crystal  symmetry  functional  predicted bandgap [eV]
trigonal Pb$_2$MgRbK$_2$Br$_9$  P$\bar{3}$1m  ML-r2SCAN+rVV10  3.61
orthorhombic MgTeO$_3$  Pnma  ML-r2SCAN  3.82
monoclinic ordered P$_2$Te$_{1.5}$Se$_{1.5}$  Cm  ML-optB86b-vdW  0.14
Ca2Hf25Zr13Ge12O104  I-4  ML-r2SCAN  3.34